# Properties predicted by machine learning for known or invented materials (not first-principles results)

* V3Rh on BeTe(110): ML-r2SCAN with HSE06 band edges (remark: this method failed a lab check) Schottky barrier to the conduction band 1.63 eV
* β-Al0.25Ga1.75O3/β-Ga2O3 on β-Al1.5Ga0.5O3(−201): an ML model of a dielectric-dependent hybrid with spin–orbit coupling (remark: this method failed a lab check) ΔE$_v$ (first layer relative to the second layer) -0.03 eV
* amorphous 38.8Nb$_2$O$_5$–45TiO$_2$–16.3Y$_2$O$_3$ (mol%): ML-r2SCAN+rVV10 (remark: a learned potential made the glass) Young's modulus (Y) 95 GPa
* ZnTeO4 in C2/m, interstitial Zn, in the growth that favours it most: ML-r2SCAN with HSE06 band edges (remark: further charges may be stable) ΔH$_f$ (E$_F$ = E$_{VBM}$ + E$_g$/2) 0.11 eV